Neural-network predictions (not first-principles results)

AgIn₅Se₈ (001) [P4̄2m] grown on Ba₂ZrO₄ (001) [I4/mmm] / ML-r2SCAN+rVV10 with HSE06 band edges / valence offset (film less substrate) -0.07 eV
Ba₃P₁₄ (101̄) [P2₁/c] grown on Zn₂SnO₄ (001) [Imma] [spinel (100)] / ML-r2SCAN+rVV10 with HSE06 band edges / valence offset (film less substrate) 1.43 eV
F-43m ZnTe(110) on P-3m1 Rb2PtC2(10-10) / ML-r2SCAN+rVV10 with HSE06 band edges / valence offset (film less substrate) -2.00 eV
KF (100) [Fm3̄m] grown on Si₃N₄ (112̄0) [P6₃/m] / ML-r2SCAN+rVV10 with HSE06 band edges / valence offset (film less substrate) -3.52 eV
CuGaO₂ (011̄2) [R3̄m] grown on HfO₂ (001) [P4₂/nmc] / ML-r2SCAN+rVV10 with HSE06 band edges / valence offset (film less substrate) 2.90 eV
GeTe (100) [Fm3̄m] grown on InGaSb₂ (001) [P4̄m2] [zincblende (100)] / ML-r2SCAN+rVV10 with HSE06 band edges / valence offset (film less substrate) 0.02 eV
HfS₂ (0001) [P3̄m1] grown on CaTe (100) [Fm3̄m] / ML-r2SCAN+rVV10 with HSE06 band edges / valence offset (film less substrate) -1.73 eV
LaFeO₃ (100) [Pnma] grown on Rh₂O₃ (010) [Pbcn] / ML-r2SCAN+rVV10 with HSE06 band edges / valence offset (film less substrate) -0.74 eV
MgCl₂ (0001) [P3̄m1] grown on LaAlO₃ (101̄4) [R3̄c] / ML-r2SCAN+rVV10 with HSE06 band edges / valence offset (film less substrate) -1.64 eV
I4/mmm BaO2(001) on Pnma ThSe2(101) / ML-r2SCAN+rVV10 with HSE06 band edges / valence offset (film less substrate) -0.53 eV
HfO₂ (110) [Pca2₁] grown on UN₂ (110) [Fm3̄m] / ML-r2SCAN+rVV10 with HSE06 band edges / valence offset (film less substrate) -1.84 eV
Cmcm NaAlF4(010) on F-43m GaP(110) / ML-r2SCAN+rVV10 with HSE06 band edges / valence offset (film less substrate) -4.23 eV
I4/mmm Ba4As2O(001) on F-43m CdTe(110), fit 2 / ML-r2SCAN+rVV10 with HSE06 band edges / valence offset (film less substrate) 0.50 eV
GeO₂ (100) [P4₂/mnm] grown on CsPbCl₃ (110) [Pm3̄m] / ML-r2SCAN+rVV10 with HSE06 band edges / valence offset (film less substrate) -3.10 eV
RuAl₂ (001) [Fddd] grown on ZrSe₂ (0001) [P3̄m1] / ML-r2SCAN+rVV10 with HSE06 band edges / valence offset (film less substrate) 0.84 eV
KI (100) [Fm3̄m] grown on HgCdTe₂ (001) [P4̄m2] [zincblende (100)] / ML-r2SCAN+rVV10 with HSE06 band edges / valence offset (film less substrate) -1.44 eV
Cu₂O (110) [Pn3̄m] grown on CaTiO₃ (001) [Pnma], lattice match 2 / ML-r2SCAN+rVV10 with HSE06 band edges / valence offset (film less substrate) 2.59 eV
PtF₄ (010) [Fdd2] grown on ThNiSn (110) [F4̄3m] / ML-r2SCAN+rVV10 with HSE06 band edges / valence offset (film less substrate) -1.94 eV
TlSbTe₂ (101̄4) [R3̄m] grown on Ca₂Si (001) [Pnma] / ML-r2SCAN+rVV10 with HSE06 band edges / valence offset (film less substrate) -0.24 eV
Ca₄As₂O (103) [I4/mmm] grown on SnO₂ (101) [P4₂/mnm], lattice match 3 / ML-r2SCAN+rVV10 with HSE06 band edges / valence offset (film less substrate) 3.11 eV
RbSmSe₂ (0001) [R3̄m] grown on LaFeO₃ (100) [Pnma] / ML-r2SCAN+rVV10 with HSE06 band edges (remark: 4f levels left out) / valence offset (film less substrate) 2.79 eV
BeO (101̄0) [P6₃mc] grown on SrN₆ (011) [Fddd] / ML-r2SCAN+rVV10 with HSE06 band edges / valence offset (film less substrate) -1.06 eV
Sr₂Ta₂O₇ (010) [Cmcm] grown on Li₃TaO₄ (001) [C2/c] / ML-r2SCAN+rVV10 with HSE06 band edges / valence offset (film less substrate) -0.44 eV
R-3 MgTiO3(0001) on Fd-3m C(111) / ML-r2SCAN+rVV10 with HSE06 band edges / valence offset (film less substrate) 0.69 eV